Surrogate-model predictions

{"formula": "R-3c NaNO3(0001) on P6322 BaAl2O4(0001)", "xc": "ML-r2SCAN+rVV10", "work of separation [J/m²]": 0.6}